Learned estimates of DFT results for real and hypothetical materials (not first-principles results).

* Sc6MgBa3 [Cm]: ML-DFT-r2SCAN E_form 0.12 eV atom⁻¹
* PdCl2 [R-3, no. 148]: ML-r²SCAN+rVV10 E_form -0.64 eV atom⁻¹
* Rh2Zn9Al2Ti4Zr3 [Cmmm, no. 65]: ML-DFT-r2SCAN E_form -0.45 eV atom⁻¹
* Sc8C3OSe3 [R-3m, no. 166]: ML-r²SCANh E_form -1.55 eV atom⁻¹
* Ru2Si [Cm, no. 8]: ML-DFT-r2SCAN E_form -0.36 eV atom⁻¹
* Y8PtIn3Se4 [P-4m2]: ML-DFT-r2SCAN E_form -1.37 eV atom⁻¹
* Fe2InNpPrCsS7 [C2/m, no. 12]: ML-r²SCAN+rVV10 E_form -1.38 eV atom⁻¹
* Ta3RhPt2 [P4/mmm]: ML-DFT-r2SCAN E_form -0.64 eV atom⁻¹
* Cs2Sr6TiZn4Te7S15 [Fddd]: ML-r²SCAN+rVV10 E_form -1.30 eV atom⁻¹
* HoN [Fm-3m, no. 225]: ML-DFT-r2SCAN E_form -2.06 eV atom⁻¹
* MgTi2Tl2VCl12 [R-3m]: ML-r²SCAN+U+rVV10 E_form -1.72 eV atom⁻¹
* Al12Pd7Sr2 [P-3m1, no. 164]: ML-DFT-r2SCAN E_form -0.72 eV atom⁻¹
* Mo2MgCuN3 [P-6m2, no. 187]: ML-DFT-r2SCAN E_form -0.58 eV atom⁻¹
* LaMg9Ag2 [I41/amd]: ML-DFT-r2SCAN E_form -0.13 eV atom⁻¹
* Hf5Re24 [I-43m]: ML-DFT-r2SCAN E_form -0.22 eV atom⁻¹
* In4GeTe4As3 [I-4]: ML-r²SCAN+rVV10 E_form -0.21 eV atom⁻¹
* YCr4Al8 [I4/mmm]: ML-DFT-r2SCAN E_form -0.29 eV atom⁻¹
* Sn2RbI4Br [P2_1/c, no. 14]: ML-DFT-r2SCAN E_form -0.89 eV atom⁻¹
* MoTiMgO6 [Pbcn, no. 60]: ML-r²SCANh E_form -2.73 eV atom⁻¹
* InRhVLi [F-43m, no. 216]: ML-optB86b-vdW E_form -0.24 eV atom⁻¹
* Pd3Hf2P3 [Pnma, no. 62]: ML-DFT-r2SCAN E_form -0.93 eV atom⁻¹
* PtRhNiCr [Pmmm, no. 47]: ML-DFT-r2SCAN E_form -0.20 eV atom⁻¹
* Na9Li3OsNb3O16 [R3m]: ML-DFT-r2SCAN E_form -2.23 eV atom⁻¹
* V2Rh2BiSb [Pm]: ML-DFT-r2SCAN E_form -0.38 eV atom⁻¹